compound	space group	functional	ρλ product along the least favorable axis [×10⁻¹⁶ Ω m²]
ZnCoSc2	I4/m	ML-r2SCAN	21